Estimates from a network trained on simulations for known or invented materials (not first-principles results)

We ran ML-r2SCAN+rVV10 on Zn2As2S6 (space group P-1) and found that its mean electron effective mass is 0.95 m_e.
When C26H16F8P2 (space group P-1) is calculated with ML-r2SCAN+rVV10, the mean electron effective mass is 4.2 m_e.
When NH4KAsO3F·H2O (space group Pc) is calculated with ML-r2SCAN+rVV10, the mean electron effective mass is 0.57 m_e.
We ran ML-r2SCAN+rVV10 on C9H10N4O (space group P-1) and found that its mean electron effective mass is 5.5 m_e.